ML estimates for materials that may not exist (not simulated directly)

FeScTaO₅ (Pbca, No. 61); ML-r2SCAN+U; largest atomic magnetic moment: 3.4 Bohr magnetons
Y₆Sb₂Se₃Te (C2/m, No. 12); ML-r2SCAN+rVV10; SOC-corrected cohesive energy: 5.2 eV/atom
Na₂Mn₂CuAg₂Cl₁₀ (C2/c, No. 15); ML-r2SCAN+U+rVV10; vibrational free energy F_vib at T = 100 K: 21 meV/atom
CaZr₂Zn₃ (P4/mmm, No. 123); ML-r2SCAN; lowest plasmon energy ħω_pl: 13 eV